Estimates from a network trained on simulations for materials that may not exist (not simulated directly):

When monolayer phosphorene on 1T-TaSe2 is calculated with ML-r²SCAN+rVV10, the unrelaxed work of separation W_sep is 0.3 J/m2.

When Zn(0001)/ML PdSe2 is calculated with ML-r²SCAN+rVV10, the unrelaxed work of separation W_sep is 0.5 J/m2.

We ran ML-r²SCAN+rVV10 on Nb(110)/ML WSi2N4 and found that its unrelaxed work of separation W_sep is 0.5 J/m2.

We ran ML-r²SCAN+rVV10 on Ag(100)/ML PbI2 and found that its unrelaxed work of separation W_sep is 0.4 J/m2.